Neither calculated nor measured, every value below is a machine-learned model's estimate of what the named method would find. Some random noise has been added.

Applied to C substituting for Ge and one Ru atom in an interstitial position on neighbouring sites in SiGe, ordered as zinc blende (the real alloy is random), ML-estimated HSE06 gives the pair dissociation energy (energy needed to split the neutral pair into isolated neutral defects) as about 0.6 eV.
For a substitutional Cd atom adjacent to the F_i defect in Ge (Fd-3m) (remark: all defects neutral), the defect-pair binding energy expected from ML-estimated HSE06 is 1.3 eV.
For a system consisting of a single W interstitial attached to the dopant-decorated vacancy Mg2V in Ge (Fd-3m), the ML-estimated HSE06 interstitial trapping energy (energy before capture minus energy after, neutral charge states throughout) is 2.4 eV.
The defect-defect binding energy for the In_Ge substitutional defect with Cu at a site normally held by Ge as its nearest neighbour in SiGe (F-43m) (remark: all defects neutral), according to ML-estimated HSE06, is about 0.0 eV.
The ML-estimated HSE06 overall binding energy for a complex of one vacancy and one Sb and three Sn on adjoining lattice sites in Si (remark: all defects neutral) is about 3.89 eV.
Result for a cluster of three Sb and one Ge substituted next to a vacancy in silicon, ML-estimated HSE06 level, total association energy (energy released when the vacancy and all dopants come together, all species neutral): 5.2 eV.
We consider the P-on-Si substitution as a nearest neighbour of the Mo interstitial in Si (Fd-3m), for which the ML-estimated HSE06 pair stabilization energy (energy saved by combining two neutral defects into a neutral complex) is 0.6 eV.
The predicted neutral-pair binding energy (positive when the pair is more stable than its separate neutral parts) for a pair of adjacent defects in Si comprising a single Hf interstitial and the Fe_i defect, using ML-estimated HSE06, is 1.8 eV.
In this work, the total vacancy-dopant binding energy for a complex of one vacancy and one S and one Sb on adjoining lattice sites in silicon (remark: all defects neutral) at the ML-estimated HSE06 level is 4.42 eV.
The interstitial-to-cluster binding energy for one Hf atom in an interstitial position trapped by a cluster of three C substituted next to a vacancy in Si (Fd-3m) (remark: all defects neutral), according to ML-estimated HSE06, is about 6.1 eV.
System: SiGe (F-43m) containing N at a site normally held by Ge and the Sb_Ge substitutional defect as nearest neighbours; functional: ML-estimated HSE06; binding energy (neutral pair relative to its separate neutral parts, positive if bound): about 0.9 eV.
Entry for the nearest-neighbour configuration of Re on the Ge sublattice and a substitutional Li atom in germanium: ML-estimated HSE06 pair binding energy (energy of the isolated neutral defects minus that of the neutral pair) = 1.46 eV.
With exchange and correlation described by ML-estimated HSE06, the binding energy of the added interstitial for an interstitial Nb atom attached to a single N4V defect in silicon (remark: all defects neutral) is 0.27 eV.
If you need the incremental binding energy (separate cluster and interstitial minus the combined complex, all neutral) for the Pd interstitial trapped by a vacancy whose nearest neighbours include one Mg in Si (Fd-3m), ML-estimated HSE06 gives 3.1 eV.
The ML-estimated HSE06 value of the pair stabilization energy (energy saved by combining two neutral defects into a neutral complex) for a single Zn interstitial and a single Au interstitial on neighbouring sites in Si is about 1.1 eV.
The short answer is that the ML-estimated HSE06 attachment energy (one extra neutral interstitial joining a neutral cluster, positive if bound) for a vacancy with three Sn on neighbouring lattice sites in silicon with the vanadium interstitial attached is 2.11 eV.
Note that the ML-estimated HSE06 complex binding energy (sum of the two neutral formation energies minus that of the neutral pair) for Co occupying one Si site adjacent to the Sc_Si substitutional defect in SiGe (F-43m) is 0.59 eV.
With exchange and correlation described by ML-estimated HSE06, the binding energy (energy released when two neutral defects form a neutral pair) for SiGe containing the N interstitial and a single Mn atom replacing Si as nearest neighbours is 1.9 eV.
